The (001) surface of Cs2Al14In14SnGe7Te32 (C222) (from the bulk band edges) was studied in ML-r²SCAN+rVV10, where its CBM depth below vacuum equals 3.27 eV.
A (101) slab of xenotime TmPO4 (from the bulk band edges) was studied in ML-r²SCAN (remark: 4f levels left out), where its CBM depth below vacuum equals -0.76 eV.
Within ML-r²SCAN+rVV10, a (001) slab of Fr2CaCl4 (I4/mmm) (from the bulk band edges) is found to have a CBM depth below vacuum of 0.89 eV.
A (001) slab of PtPTe (Pbcn) (from the bulk band edges) was studied in ML-HSE, where its CBM depth below vacuum equals 4.01 eV.
Within ML-HSE, the (100) surface of GdYO3 (Pnma) (from the bulk band edges) is found to have a CBM depth below vacuum of 0.46 eV.
Within ML-HSE, a (100) slab of LiBa2Cu3O6 (Fmmm) (from the bulk band edges) is found to have a CBM depth below vacuum of 2.82 eV.
A (11-1) slab of Ba2PdF8 (C2/m) (from the bulk band edges) was studied in ML-r²SCAN, where its CBM depth below vacuum equals 5.86 eV.
A (011) slab of FrCsAl3Ga3O10 (P2_12_12_1) (from the bulk band edges) was studied in ML-HSE, where its CBM depth below vacuum equals 1.88 eV.
A (100) slab of In2PS3 (P-1) (from the bulk band edges) was studied in ML-r²SCAN+rVV10, where its CBM depth below vacuum equals 4.00 eV.
Within ML-HSE, a (111) slab of LiTaO3 (Fd-3m) (from the bulk band edges) is found to have a CBM depth below vacuum of 2.33 eV.
Within ML-r²SCAN, a (021) slab of CaPdPt2O6 (Cmmm) (from the bulk band edges) is found to have a CBM depth below vacuum of 4.54 eV.
A (101) slab of HgMg2Te3 (Cc) (from the bulk band edges) was studied in ML-HSE, where its CBM depth below vacuum equals 3.99 eV.
Within ML-r²SCAN, the (001) surface of NdGaW2O8 (P-1) (from the bulk band edges) (remark: 4f levels left out) is found to have a CBM depth below vacuum of 3.60 eV.
A (001) slab of Ca5Sn3F22 (P2_12_12) (from the bulk band edges) was studied in ML-HSE, where its CBM depth below vacuum equals 3.63 eV.
A (011) slab of AlTaO4 (P2/c) (from the bulk band edges) was studied in ML-HSE, where its CBM depth below vacuum equals 2.60 eV.
Within ML-r²SCAN+rVV10, a (001) slab of ScTcBr3Cl4 (P-42m) (from the bulk band edges) is found to have a CBM depth below vacuum of 5.75 eV.
Within ML-HSE, a (100) slab of WO3 (P4/ncc) (from the bulk band edges) is found to have a CBM depth below vacuum of 6.88 eV.
Within ML-HSE, a (10-11) slab of Sr2H3Cl (P-3m1) (from the bulk band edges) is found to have a CBM depth below vacuum of 1.12 eV.
The (001) surface of BaLa2MnSe5 (I4/mcm) (from the bulk band edges) was studied in ML-HSE, where its CBM depth below vacuum equals 4.29 eV.
Within ML-HSE, a (11-1) slab of SmCuW2O8 (P-1) (from the bulk band edges) (remark: 4f levels left out) is found to have a CBM depth below vacuum of 3.87 eV.
A (010) slab of MoO3 (Pbcn) (from the bulk band edges) was studied in ML-r²SCAN, where its CBM depth below vacuum equals 6.39 eV.
A (001) slab of Na3PbF7 (Cm) (from the bulk band edges) was studied in ML-HSE, where its CBM depth below vacuum equals 4.23 eV.
A (001) slab of Na2YNpSe4 (P2/m) (from the bulk band edges) was studied in ML-r²SCAN, where its CBM depth below vacuum equals 1.59 eV.
Within ML-HSE, a (010) slab of AmB4O7 (Pmn2_1) (from the bulk band edges) is found to have a CBM depth below vacuum of 0.44 eV.